Values estimated by a neural network for real and hypothetical materials (not first-principles results):

Calculations on a (201)-oriented surface of Nd₂O₁₂S₃ (C2/c) (from the bulk band edges) with ML-r2SCAN (remark: 4f levels left out) yield an ionization potential of 8.2 eV.
With ML-r²SCAN+rVV10, we obtain for a dilute Al impurity in C (P6₃/mmc) a heat of solution from its element of 6.0 eV.
Calculations on amorphous La₀.₄₄Y₀.₂₃Hf₀.₁₇Si₀.₁₆O₁.₆₆ with ML-r2SCAN (remark: a learned potential made the glass) yield a static dielectric constant of 20.
Calculations on the NaNbO₃–LaAlO₃ heterointerface, strained to Sr₀.₅Ca₀.₅Zr₀.₇₅Ti₀.₂₅O₃ (001) with an ML model of a dielectric-dependent hybrid+SOC (remark: this method failed a lab check) yield a hole barrier from the first layer into the second of 0.1 eV.